Surrogate-model predictions

surrogate HSE predicts that a tungsten dopant on an aluminum site paired with an oxygen-on-aluminum antisite in θ-Al2O3 in C2/m (remark: shallow levels aren't counted) has an acceptor ionization energy (1-/0) of 4.25 eV.
ML-predicted HSE gives Cu on Hf's site next to Ta on Hf's site in monoclinic HfO2 in P21/c (remark: shallow levels aren't counted) an acceptor ionization energy (1-/0) of 1.73 eV.
surrogate HSE predicts that Bi on C's site next to Mg on Si's site in 4H-SiC in P63mc (remark: shallow levels aren't counted) has an acceptor ionization energy (1-/0) of 1.57 eV.
estimated HSE predicts that a manganese dopant on a gallium site paired with a carbon dopant on a gallium site in beta-Ga2O3 in C2/m (remark: shallow levels aren't counted) has a (1+/2+) thermodynamic transition level above the valence band edge of 1.49 eV.